{"formula": "Al13Fe8Mn2Pd", "sg": "No. 139", "xc": "ML-r2SCAN", "imaginary dielectric function ε_2(633 nm)": 18.4}
{"formula": "Ba3Ni12W", "sg": "No. 123", "xc": "ML-r2SCAN", "imaginary dielectric function ε_2(633 nm)": 20.9}
{"formula": "Mg3Ni3Sn", "sg": "No. 63", "xc": "ML-r2SCAN", "imaginary dielectric function ε_2(633 nm)": 14.2}
{"formula": "CuMg3Pd4", "sg": "No. 123", "xc": "ML-r2SCAN", "imaginary dielectric function ε_2(633 nm)": 13.1}
{"formula": "Nb2Zn5Fe8Co2Pd18", "sg": "Pm", "xc": "ML-r2SCAN", "imaginary dielectric function ε_2(633 nm)": 27.0}
{"formula": "Ga2Pd9Sn", "sg": "No. 123", "xc": "ML-r2SCAN", "imaginary dielectric function ε_2(633 nm)": 36.1}
{"formula": "Al3Cu2", "sg": "No. 14", "xc": "ML-r2SCAN", "imaginary dielectric function ε_2(633 nm)": 36.4}
{"formula": "NNiTi2", "sg": "No. 164", "xc": "ML-r2SCAN", "imaginary dielectric function ε_2(633 nm)": 18.1}
{"formula": "Pt2ScSi2", "sg": "No. 129", "xc": "ML-r2SCAN", "imaginary dielectric function ε_2(633 nm)": 14.9}
{"formula": "Bi2Pt3Sc", "sg": "No. 194", "xc": "ML-r2SCAN", "imaginary dielectric function ε_2(633 nm)": 22.0}
{"formula": "CaLa2Pd2", "sg": "No. 127", "xc": "ML-r2SCAN", "imaginary dielectric function ε_2(633 nm)": 13.2}
{"formula": "Y3Ir9Sb3Si2", "sg": "P-62m", "xc": "ML-r2SCAN", "imaginary dielectric function ε_2(633 nm)": 18.0}
{"formula": "NiP2Sb2Sr2Y4", "sg": "No. 129", "xc": "ML-r2SCAN+rVV10", "imaginary dielectric function ε_2(633 nm)": 7.5}
{"formula": "N2Sc4Zn5", "sg": "No. 10", "xc": "ML-r2SCAN", "imaginary dielectric function ε_2(633 nm)": 12.5}
{"formula": "Al3Cu6Zn2", "sg": "Im-3m", "xc": "ML-r2SCAN", "imaginary dielectric function ε_2(633 nm)": 25.1}
{"formula": "Ir3La6Ni", "sg": "No. 11", "xc": "ML-r2SCAN", "imaginary dielectric function ε_2(633 nm)": 15.5}
{"formula": "FeLaPd4", "sg": "No. 139", "xc": "ML-r2SCAN", "imaginary dielectric function ε_2(633 nm)": 21.7}
{"formula": "ScTiNi2", "sg": "Amm2", "xc": "ML-r2SCAN", "imaginary dielectric function ε_2(633 nm)": 21.0}
{"formula": "YScMg2Au4", "sg": "R-3m", "xc": "ML-r2SCAN", "imaginary dielectric function ε_2(633 nm)": 6.7}
{"formula": "As8Ru3W", "sg": "No. 10", "xc": "ML-r2SCAN", "imaginary dielectric function ε_2(633 nm)": 12.9}
{"formula": "CaGe2NbRh", "sg": "No. 119", "xc": "ML-r2SCAN", "imaginary dielectric function ε_2(633 nm)": 18.7}
{"formula": "Ca3ScZn8", "sg": "P3m1", "xc": "ML-r2SCAN", "imaginary dielectric function ε_2(633 nm)": 15.9}
{"formula": "Ba2Ga4Pd3Sn", "sg": "No. 115", "xc": "ML-r2SCAN", "imaginary dielectric function ε_2(633 nm)": 16.9}
{"formula": "BiC2La2", "sg": "No. 15", "xc": "ML-r2SCAN", "imaginary dielectric function ε_2(633 nm)": 9.9}